Machine-learning estimates for known or invented materials (not first-principles results).

According to ML-r2SCAN, a neutral O vacancy in Ga2Ru7O6 (C2/m) (O-rich) has a defect formation enthalpy ΔH_f of 3.29 eV.

According to ML-r2SCAN, neutral V_{Y} in Bi2YLi2Na (P-3m1) (Y-rich conditions) has a defect formation enthalpy ΔH_f of 3.04 eV.

At the ML-r²SCAN+rVV10 level, neutral V_{Te} in ThCaSrTe4 (P2/m) (Te-rich conditions) shows a defect formation enthalpy ΔH_f of 3.85 eV.

According to ML-r2SCAN, neutral V_{S} in Zr5LaS4 (C2/m) (S-rich conditions) has a defect formation enthalpy ΔH_f of 4.42 eV.

At the ML-r²SCAN+rVV10 level, neutral V_{Te} in Si2GeSbTe2 (Immm) (Te-rich conditions) shows a defect formation enthalpy ΔH_f of 1.53 eV.

According to ML-r²SCAN+U, neutral V_{P} in SrNi2P2O8 (R-3) (P-rich conditions) has a defect formation enthalpy ΔH_f of 12.39 eV.

At the ML-r2SCAN level, a neutral Sc vacancy in ScAg6Sn6 (R3) (Sc-rich) shows a defect formation enthalpy ΔH_f of 1.76 eV.

At the ML-r2SCAN level, neutral V_{La} in SnRh2La (R-3m) (La-rich conditions) shows a defect formation enthalpy ΔH_f of 4.04 eV.

According to ML-r2SCAN, neutral V_{Ni} in Fe3Si3Ni43Hg (P4/mmm) (Ni-rich conditions) has a defect formation enthalpy ΔH_f of 0.86 eV.

At the ML-r2SCAN level, neutral V_{Ba} in Pd5Ba (P6/mmm) (Ba-rich conditions) shows a defect formation enthalpy ΔH_f of 5.08 eV.

According to ML-r²SCAN+rVV10, neutral V_{Sn} in Sn2Cd29Li2Te32 (P-4m2) (Sn-rich conditions) has a defect formation enthalpy ΔH_f of 0.30 eV.

At the ML-r²SCAN+rVV10 level, a neutral Cu vacancy in Cs12Cu6BiTa5Se24 (F222) (Cu-rich) shows a defect formation enthalpy ΔH_f of 1.21 eV.

According to ML-r²SCAN+rVV10, neutral V_{Zn} in Zn16S15 (I-43m) (Zn-rich conditions) has a defect formation enthalpy ΔH_f of 2.36 eV.

According to ML-r²SCAN+rVV10, neutral V_{Zr} in ZrCs2IBr5 (I4mm) (Zr-rich conditions) has a defect formation enthalpy ΔH_f of 9.56 eV.

At the ML-r2SCAN level, neutral V_{Ge} in AlSc2Ge (P21/m) (Ge-rich conditions) shows a defect formation enthalpy ΔH_f of 3.18 eV.

At the ML-r2SCAN level, neutral V_{O} in Ti2La2O7 (Fd-3m) (O-rich conditions) shows a defect formation enthalpy ΔH_f of 5.73 eV.